Rough figures, taken from calculations and perturbed at random

Q: What does approximate DFT-HSE06 give for the vacancy–hafnium complex (Va_Zr–Hf_Zr) in monoclinic zirconia (remark: Hf_Zr–v_Zr can rearrange into a lower defect; v_Zr can rearrange into a lower defect)?
A: The binding energy of the complex for Hf_Zr× + Va_Zr′′′′ -> (Hf_Zr-Va_Zr)′′′′ (energy released on pairing) is 0.28 eV.

Task: estimate the approximate DFT-HSE06 result for the tungsten–tin complex (W_Hf–Sn_Hf) in monoclinic hafnium oxide (P2₁/c).
Answer: binding energy of the complex for neutral pair from neutral constituents (energy released on pairing) -0.14 eV

Task: estimate the approximate DFT-HSE06 result for the nitrogen–aluminum complex (N_C–Al_C) in cubic carbon (C) (Fd3̄m).
Answer: binding energy of the complex for Al_C× + N_C• -> (Al_C-N_C)• (energy released on pairing) 2.52 eV

Q: What does approximate DFT-HSE06 give for the vacancy–aluminum complex (Va_Ga–Al_Ga) in monoclinic gallium oxide (remark: Al_Ga–v_Ga can rearrange into a lower defect; v_Ga can rearrange into a lower defect)?
A: The binding energy of the complex for Al_Ga× + Va_Ga′′′ -> (Al_Ga-Va_Ga)′′′ (energy released on pairing) is -0.02 eV.

Task: estimate the approximate DFT-HSE06 result for the copper–tin complex (Cuᵢ–Sn_Si) in c-silicon.
Answer: binding energy of the complex for Fermi level at the conduction band minimum (energy released on pairing) 0.13 eV

Q: What does approximate DFT-HSE06 give for the tellurium–copper complex (Te_As–Cu_Ga) in zincblende gallium arsenide?
A: The binding energy of the complex for Cu_Ga′′ + Te_As• -> (Cu_Ga-Te_As)′ (energy released on pairing) is 0.89 eV.

Task: estimate the approximate DFT-HSE06 result for the silicon–germanium complex (Si_Ga–Ge_Ga) in wurtzite gallium nitride.
Answer: binding energy of the complex for Fermi level at the conduction band minimum (energy released on pairing) -0.83 eV

Q: What does approximate DFT-HSE06 give for the phosphorus–chlorine complex (P_C–Cl_C) in 4H-silicon carbide?
A: The binding energy of the complex for Cl_C•• + P_C• -> (Cl_C-P_C)••• (energy released on pairing) is -0.91 eV.

Q: What does approximate DFT-HSE06 give for the lithium–beryllium complex (Li_Al–Be_Al) in wurtzite aluminum nitride (P6₃mc)?
A: The binding energy of the complex for Be_Al′ + Li_Al× -> (Be_Al-Li_Al)′ (energy released on pairing) is 0.57 eV.

Q: What does approximate DFT-HSE06 give for Zn on In's site next to a vacancy of In in bixbyite In2O3 (Ia-3) (remark: the host may rearrange around Zn_In–v_In(+2); the host may rearrange around Zn_In(+1); v_In(+2) can rearrange into a lower defect; the host may rearrange around v_In(+2))?
A: The binding energy of the complex for Fermi level at the host's own trapped hole's level (energy released on pairing) is 0.56 eV.

Q: What does approximate DFT-HSE06 give for the sulfur–phosphorus complex (S_O–P_Si) in α-quartz silica?
A: The binding energy of the complex for Fermi level at the conduction band minimum (energy released on pairing) is 0.76 eV.

Task: estimate the approximate DFT-HSE06 result for the nitrogen–boron complex (N_O–B_Si) in sinoite (disilicon dinitride oxide).
Answer: binding energy of the complex for Fermi level at the conduction band minimum (energy released on pairing) -1.5 eV

Task: estimate the approximate DFT-HSE06 result for the vacancy–tungsten complex (Va_O–W_Hf) in monoclinic ordered Hf₀.₅Zr₀.₅O₂ (Pc) (an ordered alloy).
Answer: binding energy of the complex for W_Hf• + Va_O•• -> (W_Hf-Va_O)••• (energy released on pairing) 0.26 eV

Task: estimate the approximate DFT-HSE06 result for Mg on Si's site next to Ti on Si's site in β-Si3N4 (P63/m).
Answer: binding energy of the complex for Mg_Si′ + Ti_Si× -> (Mg_Si-Ti_Si)′ (energy released on pairing) -0.24 eV